Crystal & Symmetry & Functional & B_0 [GPa] \\
\hline
B6 Mn3 Ru1 Si1 & Cm & ML-r²SCAN & 226 \\
Ag1 F6 O2 S1 Sb1 & P21/c & ML-r²SCAN & 15.5 \\
Al12 C12 Tc1 V7 W16 & Cm & ML-r²SCAN & 236 \\
Cs3Na2Sc2Sb3Se13 & P1 & ML-r2SCAN+rVV10 & 18.5 \\
Au5 Ga8 K1 & P-3m1 & ML-r²SCAN & 57 \\
Ba1 Ca1 Ni3 & P3m1 & ML-r2SCAN+rVV10 & 37.5 \\
H1 Lu1 O2 & R3m & ML-r2SCAN+U & 116 \\
Ga3 Y2 Zn1 & P3m1 & ML-r²SCAN & 79 \\
Cu2 Pt1 Sc8 & C2/m & ML-r2SCAN+rVV10 & 82 \\
Al1 N2 V4 & Cmcm & ML-r²SCAN & 210 \\
Er1 Ge8 Sb1 Si7 Te7 & P-3m1 & ML-r²SCAN & 33.8 \\
Ga1 N2 Zn1 & R-3m & ML-r²SCAN & 200 \\